formula, theory, remark, valence band offset Ev(first layer) − Ev(second layer) [eV]
"β-(AlxGa1−x)2O3 (x = 0.375)/β-(InxGa1−x)2O3 (x = 0.125), coherently strained to (−201)-oriented β-Al0.75In0.5Ga0.75O3", an ML model of a dielectric-dependent hybrid+SOC, this method failed a lab check, -0.14
"SrZrO3/LaAlxLu1−xO3 (x = 0.5), coherently strained to (001)-oriented Ba0.5Ca0.5Hf0.25Sn0.75O3", an ML model of a dielectric-dependent hybrid+SOC, this method failed a lab check, -0.76
"Ba0.5Ca0.5Hf0.25Sn0.75O3/KTaO3, coherently strained to (001)-oriented K0.5Na0.5NbO3", an ML model of a dielectric-dependent hybrid+SOC, this method failed a lab check, -0.35
"KSbO3/NaTaO3, coherently strained to (001)-oriented BaZr0.25Ge0.75O3", an ML model of a dielectric-dependent hybrid+SOC, this method failed a lab check, -0.12